Values estimated by a neural network for real and hypothetical materials (not first-principles results):

ML-r2SCAN with HSE06 band edges run on tin niobate (space group C2/c), Sr_{O}, under the most favorable growth conditions for the defect (remark: further charges may be stable) finished: energy of defect formation with the Fermi level at the gap centre = 3.37 eV
ML-r2SCAN+rVV10 run on RbGaSnGe2As2P2 (space group R3m) finished: mean κ_lat at 300 K with no phonon–isotope scattering (r2SCAN phonon BTE) = 6.4 W/(m K)
ML-r2SCAN run on Tl3NaTe2 (space group C2/m) finished: electronic part of the relative permittivity (εel) = 10.3
ML-r2SCAN run on YGaBeO4(11-20) slab (space group R-3) finished: ionization energy = 6.09 eV
ML-HSE06 run on Al2KRbCl8 (space group P-1) finished: estimated electronic band gap = 6.78 eV
ML-r2SCAN run on scandium oxyiodide(001) slab (space group P4/nmm) finished: ionization energy = 6.40 eV
ML-r2SCAN run on Pt3Ni(111) slab (space group Pm-3m) finished: NH3 adsorption energy using the regularized-restored SCAN (r²SCAN) functional = -1.15 eV
ML-r2SCAN run on film of LuSi on AlAs(110) finished: specific interface energy γi = 0.06 J/m²